Learned estimates of DFT results for real and hypothetical materials (not simulated directly).

ikaite (CaCO3·6H2O)
functional: ML-r2SCAN+rVV10 shifted to the HSE06 gap
photon energy hν at the 10 per micron onset of direct absorption: 8.35 eV

Pd3NiV2 (Pmm2, #25)
functional: ML-r2SCAN
unscreened intraband plasma energy: 3.37 eV